In place of calculations or measurements, all entries below give a machine-learned model's estimate of what the named method would yield. Some random noise has been added.

Method: ML-predicted r2SCAN+rVV10; property: work of adhesion (energy per area to part the interface into relaxed surfaces, leaving the impurity where the energy is lower); structure: the thallium(0001)/ruthenium diboride-type osmium diboride (110) interface with 11.2 atoms/nm² of O (remark: this method has passed no lab check, and failed one on pairs that react); value: about 1.27 J/m^2.
ML-predicted DFT-r2SCAN puts the work of separation after relaxation for the lead(001)/ζ-Fe2N-type dimolybdenum carbide (101) interface after the addition of 2.4 atoms/nm² of N (remark: not checked against measurements) at about 1.0 J/m^2.
The ML-predicted DFT-r2SCAN work of separation (relaxed separated slabs minus the joined interface, per unit area, with the impurity on its preferred side) for the iridium(111)/rock salt-type titanium nitride (110) interface after the addition of 2.4 atoms of C per square nanometre (remark: not checked against measurements) is 2.9 J/m^2.
We consider iridium(111) on V-ended aluminium diboride-type vanadium diboride (0001) with S at an areal density of 11.1 nm^-2 trapped beneath the film (remark: this method has passed no lab check, and failed one on pairs that react), for which the ML-predicted r2SCAN+rVV10 work of separation after relaxation is 1.1 J/m^2.
The table lists the ML-predicted r2SCAN+rVV10 relaxed separation work (lower of the values for leaving the impurity on the film or on the substrate) for Pt3Sn(111) bonded to fluorite-type calcium fluoride (111) with an amount of H equivalent to 0.42 ML in between (remark: this method failed a lab check: a work of adhesion's change between two substrates) as 0.5 J/m^2.
Based on ML-predicted r2SCAN+rVV10, the relaxed work of adhesion for the silver(111)/rock salt-type vanadium nitride (001) stack with 6.0 atoms/nm² of H between the layers (remark: this method has passed no lab check, and failed one on pairs that react) is estimated at about 1.38 J/m^2.
For the indium(101)/Co2Si-type dinickel silicide (210) boundary decorated with a sheet density of 1.2e15 Cl atoms per cm² (remark: not checked against measurements), the relaxed film-substrate work of separation expected from ML-predicted DFT-r2SCAN is 0.4 J/m^2.
Result for B-ended aluminium diboride-type hafnium diboride (0001) covered first with C at a coverage of 1/4 ML and then with aluminum(111) (remark: this method has passed no lab check, and failed one on pairs that react), ML-predicted r2SCAN+rVV10 level, relaxed adhesion energy (work per area to split the interface, minimized over which surface keeps the impurity): 3.3 J/m^2.
The ML-predicted DFT-r2SCAN result for the work of separation of the tin(100)/litharge-type tin monoxide (001) stack with Cl at 1/4 monolayer coverage between the layers (remark: not checked against measurements) is about 0.1 J/m^2.
According to ML-predicted DFT-r2SCAN, the relaxed separation energy per unit area for copper(111) on alumina(0001) (corundum type) with 12.8 atoms of B per square nanometre where the two meet (remark: not checked against measurements) equals 1.0 J/m^2.
In ML-predicted DFT-r2SCAN, the interfacial work of separation associated with spinel-type magnesium gallate (001) coated with ruthenium(0001), with Cr impurities at 9.4e14 cm⁻² at the boundary (remark: not checked against measurements) is 2.0 J/m^2.
The ML-predicted DFT-r2SCAN value of the relaxed work of separation (impurity left on the energetically preferred surface) for platinum(111) deposited over Mg impurities at 7.8e14 cm⁻² on titanium dioxide (110) (rutile type) (remark: not checked against measurements) is 2.4 J/m^2.
Next is calcium(111) deposited over 9.8 F atoms per square nanometre on N-ended ε-Fe2N-type ditantalum nitride (11-21) (remark: not checked against measurements), where ML-predicted DFT-r2SCAN puts the relaxed work of separation (cost per unit area of detaching the film, with the impurity on the more favourable face) at about 1.5 J/m^2.
For the bismuth(0001)/Al-ended 211 MAX-type vanadium aluminum carbide (0001) stack with F at 11.3 atoms per nm² between the layers (remark: not checked against measurements), we find the ML-predicted DFT-r2SCAN relaxed adhesion energy (work per area to split the interface, minimized over which surface keeps the impurity) to be about 0.08 J/m^2.
